Machine-learning estimates for materials that may not exist (not first-principles results)

Co4In4Sn [P6_3/mmc]
functional: ML-r²SCAN
spectral width of the hyperbolic regime: 0.000 eV

Al3Sc(111) coating on Sc2Si2O7(111)
functional: ML-r2SCAN+rVV10
remark: this method failed a lab check
wetting angle θ: 113 °